Surrogate-model predictions

LaGaO3 (110) on top of Sr3P2O8 (0001) | surrogate r2SCAN+rVV10 | work of separation W_sep 1.3 J/m2
P4/nmm CaHI(001) on Fm-3m KH(100) | surrogate r2SCAN+rVV10 | work of separation W_sep 0.2 J/m2
Ti3InN (111) on top of CsF (100) | surrogate r2SCAN+rVV10 (remark: this method failed a lab check: work of separation) | work of separation W_sep 0.4 J/m2
Pbcn Rh2O3(100) on P63mc GaN(11-20) | surrogate r2SCAN+rVV10 | work of separation W_sep 3.2 J/m2